Surrogate-model predictions

1. silicon, C on the Si site paired with a Si vacancy in the +1 charge state: ML-r2SCAN migration barrier 2.6 eV
2. HfO2 [Pca21], interstitial N atom with charge +3, polar orthorhombic: surrogate HSE06 rate-limiting migration barrier 0.95 eV
3. rhombohedral LiTaO3, interstitially diffusing Fe carrying total charge +2: surrogate r2SCAN rate-limiting migration barrier 1.51 eV
4. ZnSe, Ge(i) carrying total charge +1, zinc-blende: ML-predicted HSE06 migration energy 0.67 eV
5. WSe2 [P63/mmc], Fe_int [+1], bulk 2H: ML-estimated HSE06 hopping barrier for long-range diffusion 0.84 eV
6. β-Ga2O3, interstitial N carrying total charge -1: surrogate HSE06 hopping barrier for long-range diffusion 1.71 eV
7. Sc2O3, interstitial Ca, q = +2, bixbyite: ML-estimated r2SCAN long-range migration barrier 1.84 eV
8. InGaZnO4 [P2/m], He migration by the interstitial mechanism, ordered crystalline, charge +2: estimated r2SCAN long-range migration barrier 1.18 eV